Rough figures, taken from calculations and perturbed at random

When interstitial Pt, q = +2 in bixbyite Y2O3 is calculated with approximate r2SCAN, the activation energy for migration (in all three dimensions) is 1.42 eV.

We ran approximate r2SCAN on Sb(As) diffusing via V(As) with charge +1 in InGaAs2 (ordered zinc-blende) and found that its energy barrier for diffusion (excluding formation) (in all three dimensions) is 2.75 eV.